Surrogate-model predictions

ML-estimated r2SCAN+rVV10 predicts that WC(11-20) [P-6m2]/BiOF(001) [P4/nmm] (remark: this method failed a lab check: work of separation) has a work of separation of 1 J/m².

ML-estimated r2SCAN+rVV10 gives Au(110) [Fm-3m]/BaTe3(101) [P-42_1m] (remark: this method failed a lab check: work of separation) a work of separation of 1.2 J/m².